Machine-learning estimates, not calculations

P-3m1 BaMg2Bi2 (10-11)/P-3m1 CaZn2P2 (10-11) was studied in estimated r²SCAN+rVV10, where its W_sep equals 0.7 J/m². I-42m Cu2CdSnS4 (001)/I41/a BaMoO4 (001) was studied in estimated r²SCAN+rVV10, where its W_sep equals 0.51 J/m². Within estimated r²SCAN+rVV10, Pnma SrRuO3(010) on Pmmn RuB2(001) is found to have a W_sep of 2.7 J/m². Within estimated r²SCAN+rVV10, Re (0001)/Ti-terminated Ti2AlN (0001) (remark: this method has passed no lab check, and failed one on pairs that react) is found to have a W_sep of 5.55 J/m². Within estimated r²SCAN+rVV10, P4/mbm YB4 (110)/Fm-3m Au (100) is found to have a W_sep of 3.1 J/m². F-43m GaSb (100)/F-43m LiAlGe (110) was studied in estimated r²SCAN+rVV10, where its W_sep equals 0.81 J/m². I-42d SiO2(110) on F-43m CuI(110) was studied in estimated r²SCAN+rVV10, where its W_sep equals 0.65 J/m². Within estimated r²SCAN+rVV10, P63/mmc Ti (10-10)/I4/m Ti5Te4 (100) is found to have a W_sep of 1.94 J/m². Within estimated r²SCAN+rVV10, F-43m ZnS (110)/I-42d CuAlSe2 (110) is found to have a W_sep of 1.25 J/m². Within estimated r²SCAN+rVV10, Pb (001)/Ti-terminated Ti3SiC2 (0001) (remark: this method has passed no lab check, and failed one on pairs that react) is found to have a W_sep of 2.49 J/m². P-4m2 InGaAs2 (001) [zincblende (100)]/I41/amd Mg2NF (001) was studied in estimated r²SCAN+rVV10, where its W_sep equals 1.01 J/m². Pm-3n W (100)/Im-3m Li (100) was studied in estimated r²SCAN+rVV10, where its W_sep equals 2.51 J/m². P4/mmm MnPt (101)/P6/mmm CoSn (20-21) was studied in estimated r²SCAN+rVV10, where its W_sep equals 2.88 J/m². P63/mcm Hf5Al3N (10-10)/Pm-3m LaSn3 (110) was studied in estimated r²SCAN+rVV10, where its W_sep equals 2.57 J/m². Within estimated r²SCAN+rVV10, Cmcm TiSi2 (021)/Fd-3m YIr2 (110) is found to have a W_sep of 4.51 J/m². Within estimated r²SCAN+rVV10, Pm-3m HfRu (110)/R-3 CaSnO3 (10-14) (remark: this method failed a lab check: work of separation) is found to have a W_sep of 2.95 J/m². P63/mmc Zr(10-11) on I-4 Ni3P(100) was studied in estimated r²SCAN+rVV10, where its W_sep equals 4.57 J/m². Within estimated r²SCAN+rVV10, Fm-3m AgBr (100)/P42/mnm MgTa2O6 (100) is found to have a W_sep of 0.43 J/m². Re(0001) on W2C(111) (ζ-Fe2N structure) was studied in estimated r²SCAN+rVV10 (remark: this method has passed no lab check, and failed one on pairs that react), where its W_sep equals 4.44 J/m². CuAu(101) on W-ended WC(0001) (tungsten carbide structure) was studied in estimated r²SCAN+rVV10 (remark: this method has passed no lab check, and failed one on pairs that react), where its W_sep equals 3.92 J/m². Pnma NiSi(011) on Im-3m Nb(100) was studied in estimated r²SCAN+rVV10, where its W_sep equals 4.35 J/m². Fd-3m NdMg2 (110)/Fm-3m NdSe (100) was studied in estimated r²SCAN+rVV10, where its W_sep equals 1.24 J/m². Within estimated r²SCAN+rVV10, Fm-3m LaTe (100)/P6/mmm MgB2 (0001) is found to have a W_sep of 2.66 J/m². Within estimated r²SCAN+rVV10, Ama2 Sr2GeSe4(100) on R-3m LaSb5O12(10-14) is found to have a W_sep of 0.93 J/m². Pm-3m TiTc(110) on Pnma Ir2Si(010) was studied in estimated r²SCAN+rVV10, where its W_sep equals 5.9 J/m². Within estimated r²SCAN+rVV10, Pnma IrGe (011)/Pm-3m SrHg (100) is found to have a W_sep of 2.3 J/m². Within estimated r²SCAN+rVV10, Pm-3m PdCu3(100) on I4mm Pb2ZrTiO6(110) [perovskite (100)] (remark: this method failed a lab check: work of separation) is found to have a W_sep of 1.49 J/m². Within estimated r²SCAN+rVV10, Pmn21 Cu2MgSiS4 (010)/P63/mmc MoSe2 (0001) is found to have a W_sep of 0.27 J/m². R-3m B13C2 (0001)/P63/mmc Ta4AlC3 (0001) was studied in estimated r²SCAN+rVV10, where its W_sep equals 5.26 J/m². Within estimated r²SCAN+rVV10, Pm-3m NdHg (111)/Cmcm ScGe (010) is found to have a W_sep of 1.55 J/m². Pm-3m NdZn (111)/F-43m InSb (111)B was studied in estimated r²SCAN+rVV10 (remark: this method failed a lab check: work of separation), where its W_sep equals 2.03 J/m². Fm-3m K2Se (111)/Fm-3m KBr (100) was studied in estimated r²SCAN+rVV10, where its W_sep equals 0.24 J/m².